# Output of a DFT surrogate

CuAu₃F₉ (P2₁/m, No. 11) | ML-r2SCAN | mean electron mass 3 electron masses
Pt₃In₅Cu (C2/c, No. 15) | ML-r2SCAN | predicted band gap 0.0 eV
SmCr2Bi3 (P-3m1) | ML-r2SCAN | resistivity at 300 K 53 μΩ cm
BeTe(110)/Mg₃BN₃(101̄0) interface | ML-r2SCAN+rVV10 (remark: this method failed a lab check) | work of separation 0.9 J/m²
Fe₈Co (I4/mmm, No. 139) | ML-r2SCAN (remark: without LO-TO splitting) | top optical phonon 305 cm⁻¹
a-SiBZnOxNy (Si:B:Zn = 53:37:10, O:N = 83:17) | ML-r2SCAN+rVV10 (remark: a learned potential made the glass) | density 2.4 g/cm³
A15 W, Co at infinite dilution | ML-r2SCAN | heat of solution from its element 0.8 eV
Sc₂Ni₃Si₄(041) surface (Cmce, No. 64) | ML-r2SCAN | work function 4.3 eV
Mg3BN3 (P21/c), (010) surface, from the bulk band edges | ML-r2SCAN | ionization potential 4.2 eV
Ba₁₆Zr₃Ti₁₂ReO₄₈ (R3m, No. 160) | ML-HSE06 | electronic permittivity 4.8
FeIn₃(111) surface (Pm3̄m, No. 221) | ML-RPBE | adsorption energy of O by RPBE 0.2 eV
bilayer of ZnI₂ | ML-r2SCAN+rVV10 (remark: this method failed a lab check) | work of separation 0.19 J/m²
SrCaZnSb2 (Cmc21) | ML-r2SCAN and r2SCAN+rVV10 | electronic permittivity 11
a-Ga₈Ge₁₆S₃₆Te₄₀ | an ML model of a learned potential | density 4.3 g/cm³
HfTiAl5GaPd5 (C222) | ML-r2SCAN | shear modulus 62 GPa
Mo₂CS₂(101̄1) surface (R3̄m, No. 166) | ML-r2SCAN+rVV10 | surface energy 1.5 J/m²